Machine-learning estimates for materials that may not exist (not first-principles results):

## Mg3Mo on top of a-ZrO2
ML-r²SCAN results
remark: a learned potential made the glass
rigid work of separation: 2.02 J/m²

## largely disordered CuSi on amorphous Al2O3
ML-r²SCAN results
remark: a learned potential made the glass
rigid work of separation: 1.48 J/m²

## Co3Ir on amorphous HfO2 with 7 O/nm² between them
ML-r²SCAN results
remark: a learned potential made the glass
rigid work of separation: 2.49 J/m²

## ZrPb on top of a-HfO2
ML-r²SCAN results
remark: a learned potential made the glass
rigid work of separation: 1.39 J/m²

## Ni3Ta on amorphous HfO2
ML-r²SCAN results
remark: a learned potential made the glass
rigid work of separation: 2.39 J/m²

## FeSb on top of a-SiO2
ML-r²SCAN results
remark: a learned potential made the glass
rigid work of separation: 0.04 J/m²

## Hf3Sb on amorphous ZrO2
ML-r²SCAN results
remark: a learned potential made the glass
rigid work of separation: 2.89 J/m²

## HfMn on top of a-HfO2, interfacial oxygen 7 nm⁻²
ML-r²SCAN results
remark: a learned potential made the glass
rigid work of separation: 3.54 J/m²

## HfRh on top of a-ZrO2, interfacial oxygen 7 nm⁻²
ML-r²SCAN results
remark: a learned potential made the glass
rigid work of separation: 4.11 J/m²

## crystalline W3Ti on top of a-HfO2, interfacial oxygen 2 nm⁻²
ML-r²SCAN results
remark: a learned potential made the glass
rigid work of separation: 3.43 J/m²

## Cd on top of a-HfO2
ML-r²SCAN results
remark: a learned potential made the glass
rigid work of separation: 0.47 J/m²

## AlBe on top of a-SiO2
ML-r²SCAN results
remark: a learned potential made the glass
rigid work of separation: 1.14 J/m²